Estimated by a model fitted to DFT

[ML-estimated HSE06] monoclinic HfO2 (P21/c), extra O atom between lattice sites immediately neighbouring a single Co interstitial: stabilization energy of the pair in Co_i(-1) + O_i(-2) → Co_i–O_i(-3) = 0.12 eV
[ML-predicted r²SCAN] SiC (P63mc), vanadium migration by the interstitial mechanism, 4H, charge +2: migration barrier = 2.92 eV